The following values are all machine-learning estimates of the named functional's results, rather than calculations or measurements. Some random noise has been added.

If you need the work of separation after relaxation for the CuZn (110)/FeSi-type CoSi (110) boundary decorated with C at 12.0 atoms per nm² (remark: not checked against measurements), ML-predicted r²SCAN gives 1.3 J/m².
Question: For the Ru (0001)/tugarinovite-type MoO2 (100) junction incorporating an amount of C equivalent to 2/3 ML (remark: this method has passed no lab check, and failed one on pairs that react), what is the impurity-modified work of separation in ML-predicted r2SCAN+rVV10? Answer: 1.5 J/m².
Within the ML-predicted r²SCAN approximation, the relaxed work of separation for fluorite-type CaF2 (111) covered first with Si at 10.1 atoms per nm² and then with Os (0001) (remark: not checked against measurements) takes the value 0.5 J/m².
Density functional theory with ML-predicted r²SCAN puts the relaxed work of separation (cost per unit area of detaching the film, with the impurity on the more favourable face) for the Al (111)-on-B-terminated aluminium diboride-type AlB2 (0001) interface carrying N at an areal density of 2.1 nm^-2 (remark: not checked against measurements) at 1.75 J/m².
Turning to molybdenum disilicide-type MoSi2 (001) coated with Al (111), with 0.50 ML of N at the boundary (remark: not checked against measurements), the ML-predicted r²SCAN relaxed film-substrate work of separation amounts to 1.4 J/m².
If ML-predicted r2SCAN+rVV10 is used for Na (110) on B-terminated rhombohedral MoB2-type MoB2 (0001) with F at a dose of 2.8e14 cm^-2 between them (remark: this method has passed no lab check, and failed one on pairs that react), the resulting relaxed film-substrate work of separation is about 2.2 J/m².
The ML-predicted r2SCAN+rVV10 result for the relaxed separation work (lower of the values for leaving the impurity on the film or on the substrate) of Ta (110) bonded to Mn5Si3-type Ti5Si3 (10-10) with B at 14.5 atoms per nm² in between (remark: this method has passed no lab check, and failed one on pairs that react) is 4.6 J/m².
Applied to Cd (0001) on B-terminated aluminium diboride-type HfB2 (0001) with a sheet density of 1.1e15 B atoms per cm² where the two meet (remark: not checked against measurements), ML-predicted r²SCAN gives the impurity-modified work of separation as 0.80 J/m².
The predicted relaxed work of separation (cost per unit area of detaching the film, with the impurity on the more favourable face) for Ni (111) deposited over 5.2 Mn atoms per square nanometre on ZrO2 (001) (tetragonal zirconia type) (remark: not checked against measurements), using ML-predicted r²SCAN, is about 1.2 J/m².
The ML-predicted r2SCAN+rVV10 value of the relaxed work of separation for a film of Ti (0001) on rutile-type ZnF2 (100) with S at a dose of 5.5e14 cm^-2 at the interface (remark: this method has passed no lab check, and failed one on pairs that react) is 2.2 J/m².
In the case of Sb (0001)/CuAl2-type W2B (101) with F at an areal density of 11.8 nm^-2 between film and substrate (remark: this method has passed no lab check, and failed one on pairs that react), the work of adhesion (energy per area to part the interface into relaxed surfaces, leaving the impurity where the energy is lower) from ML-predicted r2SCAN+rVV10 is about 0.6 J/m².
The interfacial work of separation (both surfaces relaxed, impurity retained by the one that binds it more strongly) for the Ga (010)/molybdenum disilicide-type WSi2 (101) stack with C at a dose of 6.2e14 cm^-2 between the layers (remark: this method has passed no lab check, and failed one on pairs that react), according to ML-predicted r2SCAN+rVV10, is 2.2 J/m².
